ML estimates for materials that may not exist (not calculations):

[ML-r²SCAN] crystalline Ag3Ni electrode on a-HfSiO4 (remark: a learned potential made the glass; this method failed a lab check): effective work function = 4.55 eV
[ML-r²SCAN] PtRe on amorphous ZrO2 with 4.5 O/nm² between them (remark: a learned potential made the glass; this method failed a lab check): effective work function = 5.10 eV
[ML-r²SCAN] platinum silicide electrode on a-HfSiO4 (remark: a learned potential made the glass; this method failed a lab check): effective work function = 4.63 eV
[ML-r²SCAN] Y3Zr on amorphous SiO2 (remark: a learned potential made the glass; this method failed a lab check): effective work function = 3.23 eV
[ML-r²SCAN] BaRu electrode on a-SiO2 (remark: a learned potential made the glass; this method failed a lab check): effective work function = 2.82 eV
[ML-r²SCAN] TiLu electrode on a-HfO2 (remark: a learned potential made the glass; this method failed a lab check): effective work function = 3.33 eV
[ML-r²SCAN] crystalline Mg3TaN4 electrode on a-ZrO2 (remark: a learned potential made the glass; this method failed a lab check): effective work function = 3.87 eV
[ML-r²SCAN] Ta3Ga electrode on a-ZrO2 (remark: a learned potential made the glass; this method failed a lab check): effective work function = 3.99 eV
[ML-r²SCAN] WMg electrode on a-HfO2 (remark: a learned potential made the glass; this method failed a lab check): effective work function = 3.32 eV
[ML-r²SCAN] MgPt on amorphous Al2O3 (remark: a learned potential made the glass; this method failed a lab check): effective work function = 3.81 eV
[ML-r²SCAN] SiAl electrode on a-HfSiO4 (remark: a learned potential made the glass; this method failed a lab check): effective work function = 3.91 eV
[ML-r²SCAN] crystalline VWC2 electrode on a-HfO2 (remark: a learned potential made the glass; this method failed a lab check): effective work function = 4.39 eV
[ML-r²SCAN] BeY electrode on a-Al2O3, with 7 O/nm² at the interface (remark: a learned potential made the glass; this method failed a lab check): effective work function = 3.21 eV
[ML-r²SCAN] Ga3Ru electrode on a-HfO2 (remark: a learned potential made the glass; this method failed a lab check): effective work function = 3.77 eV
[ML-r²SCAN] largely disordered Ni3Zr electrode on a-ZrO2, with 4.5 O/nm² at the interface (remark: a learned potential made the glass; this method failed a lab check): effective work function = 3.92 eV
[ML-r²SCAN] crystalline TiWC2 electrode on a-ZrO2, with 7 O/nm² at the interface (remark: a learned potential made the glass; this method failed a lab check): effective work function = 4.05 eV
[ML-r²SCAN] largely disordered Ca3Ir electrode on a-Al2O3, with 7 O/nm² at the interface (remark: a learned potential made the glass; this method failed a lab check): effective work function = 3.21 eV
[ML-r²SCAN] crystalline Ru3HfN4 electrode on a-ZrO2 (remark: a learned potential made the glass; this method failed a lab check): effective work function = 3.99 eV
[ML-r²SCAN] crystalline TiWC2 electrode on a-ZrO2, with 4.5 O/nm² at the interface (remark: a learned potential made the glass; this method failed a lab check): effective work function = 3.87 eV
[ML-r²SCAN] crystalline Ir3Hf electrode on a-HfO2 (remark: a learned potential made the glass; this method failed a lab check): effective work function = 4.42 eV
[ML-r²SCAN] Nb3Ir on amorphous HfO2 (remark: a learned potential made the glass; this method failed a lab check): effective work function = 3.78 eV
[ML-r²SCAN] iron germanide electrode on a-HfO2 (remark: a learned potential made the glass; this method failed a lab check): effective work function = 4.31 eV
[ML-r²SCAN] LuGa on amorphous ZrO2 (remark: a learned potential made the glass; this method failed a lab check): effective work function = 3.60 eV
[ML-r²SCAN] crystalline Zr3Sc electrode on a-Al2O3 (remark: a learned potential made the glass; this method failed a lab check): effective work function = 3.54 eV